A fitted model's guesses for known or invented materials.

According to ML-DFT-HSE06, Np2Sb3AsSe10S5 [P212121] has a static dielectric constant ε_0 of 15.8.
According to an ML model of an optimally tuned hybrid with spin-orbit coupling, monoclinic Hf9Be6GeTe3P8 [C2/c] has an estimated E_gap of 0.42 eV.
At the ML-DFT-r2SCAN level, tetragonal YNbO4 [I4_1/a] shows a static dielectric constant ε_0 of 19.1.
At the ML-DFT-r2SCAN level, hexagonal Ti4MoC2N3 [P-62m] shows a Drude plasma energy ħΩ_p of 4.03 eV.
According to ML-r2SCAN+rVV10, melt-quenched amorphous silicon magnesium germanium oxide (Si0.61Mg0.28Ge0.11O1.72) (remark: a learned potential made the glass) has a Young's modulus (Y) of 76 GPa.
According to ML-DFT-r2SCAN, the (111) surface plane of monoclinic Nb3Sb3O13 [Cm] (from the bulk band edges) has an ionization potential (IP) of 7.22 eV.
At the ML-DFT-r2SCAN level, the (210) surface plane of monoclinic Ti3Ta7 [P2/m] shows a surface energy γ of 2.44 J m⁻².
According to ML-DFT-r2SCAN, the (213) surface of Hf4TeGa3 [I4/mmm] has a surface energy γ of 1.29 J m⁻².
According to ML-r2SCAN+U, orthorhombic Mn6GaVO16 [Fmmm] has a shear modulus of 125 GPa.
According to ML-DFT-r2SCAN, tetragonal SiWRh2Sb2 [P4mm] has an estimated E_gap of 0.00 eV.
At the ML-DFT-r2SCAN level, Cu3MgS8 [R-3] (remark: without LO-TO splitting) shows a top zone-centre optical mode of 479 1/cm.
At the ML-DFT-r2SCAN level, a dilute W solute in Zn [Fm-3m] shows a solution enthalpy referenced to the pure solute element of 2.27 eV.
According to ML-DFT-r2SCAN, the (010) surface of Li2WO4·H2O [Cc] has a surface energy γ of 0.40 J m⁻².
According to ML-DFT-r2SCAN, orthorhombic Ac3Pd2 [Pnma] has a heat of formation of -0.66 eV atom⁻¹.
According to ML-r2SCAN+rVV10, the (001) surface plane of monoclinic BaGe3S4 [Pm] has a surface energy γ of 0.48 J m⁻².
At the ML-DFT-r2SCAN level, the (105) surface plane of tetragonal CsSc3ReRuSn [I4/mmm] shows an electron work function of 2.50 eV.
According to ML-r2SCAN+rVV10, a dilute Al dopant in Bi-II has a solution enthalpy referenced to the pure solute element of 0.59 eV.
According to ML-r2SCAN+rVV10 with HSE06 band edges, an As monovacancy in tetragonal ZnAl2GeAs4 [I-42m] (at the chemical potential limit most favorable to the defect) (remark: further charges may be stable) has an E_form (E_F at midgap) of 2.74 eV.
At the ML-DFT-HSE06 level, monoclinic ZnTiO3 [C2/m] shows a heat of formation of -2.53 eV atom⁻¹.
At the ML-r2SCAN+rVV10 with HSE06 band edges level, MnF2(110) on a SrO(100) substrate shows a hole barrier from the film into the substrate of -0.99 eV.
According to ML-r2SCAN+rVV10 with HSE06 band edges, monolayer SnS on CoSi2(110) (remark: this method failed a lab check) has an n-SBH of 1.10 eV.
According to ML-r2SCAN+rVV10 with HSE06 band edges, BaHCl(001) on a hexagonal GaN(11-20) substrate has a hole barrier from the film into the substrate of -0.63 eV.
According to ML-DFT-r2SCAN, Ba6AlGaO10 [I4/m] has an estimated E_gap of 3.07 eV.
At the ML-DFT-r2SCAN level, monoclinic ZrGe2N4 [P2_1/m] shows an estimated E_gap of 2.29 eV.